# Output of a DFT surrogate for possibly hypothetical materials

According to ML-r2SCAN, Ir4 Pt15 Sn1 (space group P-6m2) has an estimated band gap of 0.00 eV.
At the ML-HSE06 level, O39 Sr16 Ti12 (space group P1) shows an estimated band gap of 0.75 eV.